ML-DFT (r2SCAN) gives SiO2/HfO2 (amorphous, oxide dipole layer with Po/Ta = 75/25) (remark: a learned potential made the glass; this method failed a lab check; the HfO2 is largely crystalline) a threshold shift of -0.865 V.
ML-DFT (r2SCAN) gives hexagonal ScNb2Tc2 [P-62c] a plasma frequency of 3.26 eV.
an ML model of the study of a defect (r2SCAN+rVV10, against HSE06's band edges, with one trapped carrier's self-interaction removed) predicts that selenium-site fluorine in monoclinic In2Se5 [C2/m] (remark: further charges may be stable) has a defect's formation energy in mid-gap, under the growth that favours it of 0.75 eV.
ML-r2SCAN+rVV10 gives amorphous 45.3ZnO-38.4SnO2-12.2In2O3-4.1Bi2O3 (mol%) (remark: a learned potential made the glass) a Young's modulus of 105 GPa.
ML-HSE06, on the structure from r2SCAN+U gives rhombohedral Al3RuO6 [R32] an electronic permittivity of 4.14.
ML-r2SCAN with HSE06's shift gives amorphous B58Si42 oxynitride with 50% N (remark: a learned potential made the glass; this method failed a lab check) a predicted Tauc gap of 4.89 eV.
ML-DFT (r2SCAN) gives YSnGa3 [Pm-3m] a bulk modulus of 66 GPa.
ML-hybrid DFT (HSE06) predicts that K2Ce2NpS6 [C2/m] has a predicted band gap of 2.10 eV.